ML-DFT-r2SCAN gives monoclinic CdS2O3·2H2O (No. 14) a c_v at 298 K of 0.662 J g⁻¹ K⁻¹.
ML-DFT-r2SCAN predicts that the (011) facet of monoclinic Mn1 O6 Pb1 Se1 (No. 14) has an occupied surface-state level above the bulk VBM of 0.278 eV.
ML-DFT-r2SCAN gives orthorhombic Hf2 Pd5 Pt5 (No. 65) an interband ε_2 at 0.5 eV of 57.
ML-r²SCAN+U+rVV10 gives Co2TaSbO6 (P21) a lowest energy among non-FM spin configurations, referenced to FM of -12 meV per magnetic atom.
ML-DFT-r2SCAN gives orthorhombic S3 Sb2 Si1 Y6 (No. 25) a 633 nm reflectance of 31.0 %.
ML-DFT-r2SCAN gives orthorhombic O9 Sr3 Ti2 Zr1 (No. 25) an electron DOS effective mass of 1.66 m0.
ML-DFT-r2SCAN predicts that tetragonal Co1 Cu1 Ge4 Ni2 (No. 99) has a d(log moment)/d(log volume) of 3.78.
ML-DFT-r2SCAN gives the (20-1) facet of monoclinic Ba2 F8 Sn1 (No. 12) a predicted band gap at the surface of 5.07 eV.
ML-DFT-r2SCAN predicts that trigonal Bi2 Li1 Pd1 (No. 164) has a ρ_calc of 9.5 g/cm3.
ML-DFT-r2SCAN gives KNaPtF6 (Cc) a bandgap calculated with spin–orbit coupling (SOC) of 3.02 eV.
ML-r²SCAN+rVV10 gives monoclinic Ag1 Au5 Se3 (No. 11) a 550 nm reflectance of 43.3 %.
ML-DFT-r2SCAN predicts that monoclinic Hg1 Lu2 O4 (No. 12) has a ΔH_f (incl. SOC) of -2.88 eV atom⁻¹.
ML-DFT-r2SCAN gives Sc4NiZn3 (P4/mmm) a lateral contraction ratio ν of 0.275.
ML-DFT-r2SCAN predicts that orthorhombic S1 Sc2 Y3 (No. 71) has a hyperbolic bandwidth of 0.000 eV.
ML-r²SCAN+rVV10 predicts that triclinic C16H10Rh3N7S3 (No. 1) has a v_l of 3.74 km s⁻¹.
ML-r²SCAN, of the electrons alone, at long wavelengths gives monoclinic Ga8 Mg1 Ni1 O14 (No. 15) a linear birefringence of 0.018.